These calculated values have been blurred a little, so none is exact.

If you need the activation energy of diffusion for migration of the Ta_Ir–V_Ir pair in Ir, approximate DFT (r2SCAN) gives 4.38 eV.
The activation energy of diffusion for migration of the Cu_Mo–V_Mo pair in Mo, according to approximate DFT (r2SCAN), is 3.83 eV.
In the approximate DFT (r2SCAN) description of migration of the Ag_Ta–V_Ta pair in bcc Ta, the activation energy of diffusion is about 4.4 eV.
Based on approximate DFT (r2SCAN), the activation energy of diffusion for Nb migration by the vacancy mechanism in Co (P63/mmc, hcp, on Co's site, paired with a vacancy of Co) is estimated at 2.03 eV.
Note that the approximate DFT (r2SCAN) activation energy of diffusion for migration of the Al_Ta–V_Ta pair in bcc Ta is about 3.4 eV.
Approximate DFT (r2SCAN) predicts the activation energy of diffusion for Co migration by the vacancy mechanism in Rh (Fm-3m, fcc, on Rh's site, paired with a vacancy of Rh) to be about 3.42 eV.
Our approximate DFT (r2SCAN) estimate of the activation energy of diffusion for migration of the W_Au–V_Au pair in Au is about 1.9 eV.
